Machine-learning estimates for possibly hypothetical materials

crystal  space group  method  transverse sound velocity [km/s]
BaV₄O₅F  P4/mmm, #123  ML-r2SCAN meta-GGA  3.9